ML estimates for materials that may not exist (not calculations):

With ML-r2SCAN+rVV10, we obtain for the 1L MoSe2/CoSi2 (110) interface an unrelaxed work of separation W_sep of 0.7 J/m².

With ML-r2SCAN meta-GGA, we obtain for a (101)-oriented surface of LiCoO2 [#62] an ionization potential of 3.5 eV.

With ML-r2SCAN meta-GGA, we obtain for AuCo deposited on amorphous HfO2, with 4.5 O/nm² at the interface (remark: a learned potential made the glass) an unrelaxed work of separation of 2.4 J/m².

With ML-PBEsol+U, we obtain for CsV2AsO8 [#147] an ion-clamped dielectric constant of 3.4.

Calculations on 2H delafossite AgAlO2 (10-10) on an orthorhombic Fe3Al2Si4 (021) substrate with ML-r2SCAN+rVV10 (remark: this method failed a lab check) yield a work of separation (WoS) of 2.0 J/m².

Calculations on the 1L WSSe (S side down)/Sb (0001) interface with ML-r2SCAN+rVV10 with HSE06 band edges (remark: this method failed a lab check) yield an electron barrier height of 0.3 eV.

Calculations on CsLaO2 [R-3c] with ML-r2SCAN meta-GGA yield an ion-clamped dielectric constant of 3.9.

With ML-HSE06 hybrid DFT, we obtain for amorphous Sr54Al28Si18 oxide (remark: a learned potential made the glass) a predicted electronic gap counting tail states of 4.8 eV.